Crystal & Symmetry & Theory & Remark & top zone-centre optical mode [cm-1] \\
\hline
DyBiSe3 & R3m & ML-r2SCAN & without LO-TO splitting & 189 \\
Ti2Te3Se3O16 & Ia-3 & ML-HSE06 & without LO-TO splitting & 945 \\
Rb4Ca3In6B9S21 & Cccm & ML-r2SCAN & without LO-TO splitting & 957 \\
LaCrNi5TeO5F8 & P2/c & ML-r2SCAN & without LO-TO splitting & 713 \\
SrCaScInTe4 & P2/m & ML-r2SCAN & without LO-TO splitting & 215 \\
K4Sc3Si3O12 & P-43n & ML-r2SCAN & without LO-TO splitting & 1018 \\
Sr2PbCeO6 & R-3 & ML-HSE06 & without LO-TO splitting & 679 \\
FeSeO3·2H2O & P21/c & ML-r2SCAN+U & without LO-TO splitting & 3595 \\